1. amorphous 74.2HfO₂·15.1Al₂O₃·10.7La₂O₃: ML-r²SCAN with HSE06's shift (remark: a learned potential made the glass; this method failed a lab check) estimated Tauc band gap 5.6 eV
2. amorphous 40.5Ta₂O₅·24.8Bi₂O₃·34.7TiO₂: ML-r²SCAN with HSE06's shift (remark: a learned potential made the glass; this method failed a lab check) estimated Tauc band gap 4.1 eV
3. amorphous Si₀.₉₃Sn₀.₀₅B₀.₀₂O₁.₁₄₄N₀.₅₆₄: ML-r²SCAN with HSE06's shift (remark: a learned potential made the glass; this method failed a lab check) estimated Tauc band gap 4.6 eV
4. amorphous Si53Ti19Pb19Ba9 oxide: ML-r²SCAN with HSE06's shift (remark: a learned potential made the glass; this method failed a lab check) estimated Tauc band gap 4.2 eV
5. amorphous Mg6Se60In34: ML-r²SCAN with HSE06's shift (remark: a learned potential made the glass; this method failed a lab check) estimated Tauc band gap 1.4 eV
6. amorphous 37B₂O₃·41.1SnO₂·21.9BaO: ML-r²SCAN with HSE06's shift (remark: a learned potential made the glass; this method failed a lab check) estimated Tauc band gap 4.3 eV
7. amorphous 56SiO₂·27CaO·17BaO: ML-r²SCAN with HSE06's shift (remark: a learned potential made the glass; this method failed a lab check) estimated Tauc band gap 6.3 eV
8. amorphous Sn71Al29 oxide: ML-r²SCAN with HSE06's shift (remark: a learned potential made the glass; this method failed a lab check) estimated Tauc band gap 2.7 eV
9. amorphous 56.4ZnO·33.1WO₃·10.5Y₂O₃: ML-r²SCAN with HSE06's shift (remark: a learned potential made the glass; this method failed a lab check) estimated Tauc band gap 4.1 eV
10. amorphous Hf52Ti37P11 oxide: ML-r²SCAN with HSE06's shift (remark: a learned potential made the glass; this method failed a lab check) estimated Tauc band gap 4.3 eV
11. amorphous 59.2SiO₂·29.1CaO·11.7Al₂O₃: ML-r²SCAN with HSE06's shift (remark: a learned potential made the glass; this method failed a lab check) estimated Tauc band gap 6.6 eV
12. amorphous Hf50Si28Y22 oxynitride with 50% N: ML-r²SCAN with HSE06's shift (remark: a learned potential made the glass; this method failed a lab check) estimated Tauc band gap 3.6 eV
13. amorphous Ge₆Te₆Se₈₈: ML-r²SCAN with HSE06's shift (remark: a learned potential made the glass; this method failed a lab check) estimated Tauc band gap 1.4 eV
14. amorphous 62.9SiO₂·13.2K₂O·12.6B₂O₃·11.3CaO: ML-r²SCAN with HSE06's shift (remark: a learned potential made the glass; this method failed a lab check) estimated Tauc band gap 6.5 eV
15. amorphous Ba56Ta30Al14 oxide: ML-r²SCAN with HSE06's shift (remark: a learned potential made the glass; this method failed a lab check) estimated Tauc band gap 5.2 eV
16. amorphous 28La₂O₃·48.5HfO₂·23.5Al₂O₃: ML-r²SCAN with HSE06's shift (remark: a learned potential made the glass; this method failed a lab check) estimated Tauc band gap 5.7 eV
17. amorphous Sb24Ge11Nb65: ML-r²SCAN with HSE06's shift (remark: a learned potential made the glass; this method failed a lab check) estimated Tauc band gap 2.6 eV
18. amorphous Hf₀.₅₇K₀.₄₃O₀.₇₆₄N₀.₃₉₄: ML-r²SCAN with HSE06's shift (remark: a learned potential made the glass; this method failed a lab check) estimated Tauc band gap 3.4 eV
19. amorphous 72.4SnO₂·8.1In₂O₃·13GeO₂·6.5SiO₂: ML-r²SCAN with HSE06's shift (remark: a learned potential made the glass; this method failed a lab check) estimated Tauc band gap 2.4 eV
20. amorphous Pt43Al29Mg28 oxide: ML-r²SCAN with HSE06's shift (remark: a learned potential made the glass; this method failed a lab check) estimated Tauc band gap 4.0 eV
21. amorphous 85.1SnO₂·6.4Ga₂O₃·8.5SiO₂: ML-r²SCAN with HSE06's shift (remark: a learned potential made the glass; this method failed a lab check) estimated Tauc band gap 2.4 eV
22. amorphous Si64Te36: ML-r²SCAN with HSE06's shift (remark: a learned potential made the glass; this method failed a lab check) estimated Tauc band gap 1.0 eV
23. amorphous Te₀.₇₄Nb₀.₂₆O₁.₇₄N₀.₂₆: ML-r²SCAN with HSE06's shift (remark: a learned potential made the glass; this method failed a lab check) estimated Tauc band gap 3.3 eV
24. amorphous Ge50Bi50 oxide: ML-r²SCAN with HSE06's shift (remark: a learned potential made the glass; this method failed a lab check) estimated Tauc band gap 3.9 eV
25. amorphous Ti34Zr29Si21Sr16 oxide: ML-r²SCAN with HSE06's shift (remark: a learned potential made the glass; this method failed a lab check) estimated Tauc band gap 4.5 eV
26. amorphous Ge₁₇As₂₃Sb₃₈Te₂₂: ML-r²SCAN with HSE06's shift (remark: a learned potential made the glass; this method failed a lab check) estimated Tauc band gap 0.3 eV
27. amorphous Zr54La46 oxynitride with 29% N: ML-r²SCAN with HSE06's shift (remark: a learned potential made the glass; this method failed a lab check) estimated Tauc band gap 3.4 eV
28. amorphous Cu50Hf50 oxide: ML-r²SCAN with HSE06's shift (remark: a learned potential made the glass; this method failed a lab check) estimated Tauc band gap 4.0 eV
29. amorphous 87.8GeO₂·10.2TiO₂·2Nb₂O₅: ML-r²SCAN with HSE06's shift (remark: a learned potential made the glass; this method failed a lab check) estimated Tauc band gap 5.0 eV
30. amorphous Hf₀.₆₁Y₀.₃₉O₀.₃N₁.₀₀₄: ML-r²SCAN with HSE06's shift (remark: a learned potential made the glass; this method failed a lab check) estimated Tauc band gap 2.9 eV
31. amorphous 48.1Y₂O₃·51.9ZrO₂: ML-r²SCAN with HSE06's shift (remark: a learned potential made the glass; this method failed a lab check) estimated Tauc band gap 5.3 eV
32. amorphous Ti₀.₇₃B₀.₁₄Zr₀.₁₃O₀.₈₄₇N₀.₇₂₂: ML-r²SCAN with HSE06's shift (remark: a learned potential made the glass; this method failed a lab check) estimated Tauc band gap 3.0 eV